Estimated by a model fitted to DFT

Pm-3m Ni3Si(100) on Pnma MoGe2(100) was studied in ML-r2SCAN+rVV10, where its work of separation equals 4.08 J/m².
TbZn(111) (Pm-3m)/Nb2O5(100) (C2/c) was studied in ML-r2SCAN+rVV10 (remark: this method failed a lab check: work of separation), where its work of separation equals 2.72 J/m².
MgGeAs2(100) (I-42d)/PdSe2(001) (Pbca) was studied in ML-r2SCAN+rVV10, where its work of separation equals 0.45 J/m².
Within ML-r2SCAN+rVV10, MoO2(100) (P21/c)/TaSi2(0001) (P6422) is found to have a work of separation of 2.23 J/m².
Within ML-r2SCAN+rVV10, ThTe(111) (Pm-3m)/In(001) (I4/mmm) is found to have a work of separation of 1.86 J/m².
Within ML-r2SCAN+rVV10, Ni3Se2(10-11) (R32)/YCuO2(11-20) (P63/mmc) (remark: this method failed a lab check: work of separation) is found to have a work of separation of 0.9 J/m².
NiB(111) (Cmcm)/Ru(0001) (P63/mmc) was studied in ML-r2SCAN+rVV10, where its work of separation equals 4.48 J/m².
LuMg(110) (Pm-3m)/TiN(100) (Fm-3m) was studied in ML-r2SCAN+rVV10, where its work of separation equals 2.11 J/m².
ZrS(001) (P4/nmm)/TiGe2(001) (Fddd) was studied in ML-r2SCAN+rVV10, where its work of separation equals 1.29 J/m².
NdHg(100) (Pm-3m)/Sr3Sn2O7(100) (Cmcm) was studied in ML-r2SCAN+rVV10 (remark: this method failed a lab check: work of separation), where its work of separation equals 1.34 J/m².
Cu3Au(111) on KBr(001) (rock salt structure) was studied in ML-r2SCAN+rVV10 (remark: this method failed a lab check: a work of adhesion's change between two substrates), where its work of separation equals 0.45 J/m².
Within ML-r2SCAN+rVV10, Pnma Ru2Si(001) on I-42d CuAlS2(101) (remark: this method failed a lab check: work of separation) is found to have a work of separation of 1.82 J/m².
Within ML-r2SCAN+rVV10, MoSi2(101) (I4/mmm)/TaSi2(0001) (P6422) is found to have a work of separation of 3.38 J/m².
Within ML-r2SCAN+rVV10, CuAlTe2(001) (I-42d)/RbMnF3(100) (Pm-3m) is found to have a work of separation of 0.46 J/m².
W(110) (Im-3m)/Cu2WS4(001) (I-42m) was studied in ML-r2SCAN+rVV10 (remark: this method failed a lab check: work of separation), where its work of separation equals 1.77 J/m².
Within ML-r2SCAN+rVV10, HfTe2(0001) (P-3m1)/CuAlO2(01-12) (R-3m) (remark: this method failed a lab check: work of separation) is found to have a work of separation of 0.4 J/m².
Within ML-r2SCAN+rVV10, Fm-3m Rh(111) on P4/mmm TiAl(101) is found to have a work of separation of 5.4 J/m².
Within ML-r2SCAN+rVV10, NbAs(001) (I41md)/NbGa3(112) (I4/mmm) is found to have a work of separation of 3.85 J/m².
Fe(110) (Im-3m)/RuO2(110) (P42/mnm) was studied in ML-r2SCAN+rVV10, where its work of separation equals 3.36 J/m².
Within ML-r2SCAN+rVV10, Pd2B(101) (Pnnm)/LaGaO3(100) (Pnma) (remark: this method failed a lab check: work of separation) is found to have a work of separation of 1.24 J/m².
SrH2(100) (Pnma)/RbDyO2(10-14) (R-3m) was studied in ML-r2SCAN+rVV10, where its work of separation equals 0.82 J/m².
Within ML-r2SCAN+rVV10, YCo5(11-21) (P6/mmm)/TaNi3(010) (Pmmn) is found to have a work of separation of 4.77 J/m².
K(110) (Im-3m)/CdF2(111) (Fm-3m) was studied in ML-r2SCAN+rVV10 (remark: this method failed a lab check: work of separation), where its work of separation equals 1.49 J/m².
Pm-3m ScPt3(100) on P-43m Cu3VS4(110) was studied in ML-r2SCAN+rVV10 (remark: this method failed a lab check: work of separation), where its work of separation equals 1.75 J/m².
RuB2(110) (Pmmn)/YZn(100) (Pm-3m) was studied in ML-r2SCAN+rVV10, where its work of separation equals 3.53 J/m².
Fm-3m ScB12(110) on P63mc Ru7B3(11-20) was studied in ML-r2SCAN+rVV10, where its work of separation equals 4.89 J/m².
Pm-3m LiTl(110) on Pmmn Cu3Al(100) was studied in ML-r2SCAN+rVV10, where its work of separation equals 1.76 J/m².
Within ML-r2SCAN+rVV10, Hf(0001) (P63/mmc)/NbRu(110) (P4/mmm) is found to have a work of separation of 4.68 J/m².
Within ML-r2SCAN+rVV10, HfTe3(001) (P21/m)/AuSn(0001) (P63/mmc) is found to have a work of separation of 0.81 J/m².
Within ML-r2SCAN+rVV10, PrScO3(100) (Pnma)/Bi2GeO5(110) (Cmc21) is found to have a work of separation of 1.48 J/m².
Within ML-r2SCAN+rVV10, LaSn3(100) (Pm-3m)/LaPd3(100) (Pm-3m) is found to have a work of separation of 2.93 J/m².
CoSi2(110) (Fm-3m)/MgGeO3(110) (C2/c) was studied in ML-r2SCAN+rVV10 (remark: this method failed a lab check: work of separation), where its work of separation equals 0.88 J/m².